Learned estimates of DFT results for materials that may not exist.

ML-LAK predicts that KRb2Al3Si14 (R-3) has a formation energy of 0.00 eV atom⁻¹.

ML-HSE06 + spin-orbit coupling gives the interface of AlP1−xSbx (x = 0.25) with ZnxMg1−xS (x = 0.125) on GaAs(001) (remark: this method failed a lab check) a ΔE_c (Zn0.125Mg0.875S relative to AlP0.75Sb0.25) of 0.38 eV.

an ML model of the study of adsorption in HSE06 (starting from r2SCAN's structures) gives the Ni3TeO6-type ScMn2SbO6(0001) surface a HSE06 adsorption energy of CO of -0.39 eV.

ML-r2SCAN predicts that a single Zn ↔ Mg site swap in magnesium zinc telluride (MgZnTe2) (#156) (charge: 0) has a formation energy of a close antisite pair of -0.09 eV.

ML-r2SCAN+rVV10 predicts that LaCuInS3 (P21/m) has a formation energy of -1.27 eV atom⁻¹.

ML-r2SCAN predicts that AlLiSeS (#24) (remark: without LO-TO splitting) has a highest Γ-point phonon frequency of 437 cm-1.

ML-r2SCAN gives Be and Pt on each other's sites in Pt2Be (P-3m1) (charge: 0) a formation energy of a close antisite pair of 1.76 eV.

ML-r2SCAN predicts that Rh2PdBiSnNb8 (#65) has a shear modulus G of 59 GPa.

ML-r2SCAN with HSE06 band edges predicts that ErAs on AlGaN2(000-1) (remark: this method failed a lab check; 4f levels left out) has an electron injection barrier of 2.01 eV.

ML-HSE06 + spin-orbit coupling gives the interface of InxAl1−xAs (x = 0.3125) with In0.1875Al0.8125As0.1875Sb0.8125 on InAs(001) (remark: this method failed a lab check) a ΔE_c (In0.1875Al0.8125As0.1875Sb0.8125 relative to In0.3125Al0.6875As) of 0.55 eV.

ML-LDA gives Au2NbTa8HfC8 (#81) a formation energy of -0.62 eV atom⁻¹.

ML-r2SCAN+rVV10 with HSE06 band edges gives the Au(110)–1L GeSe interface (remark: this method failed a lab check) an electron injection barrier of 0.95 eV.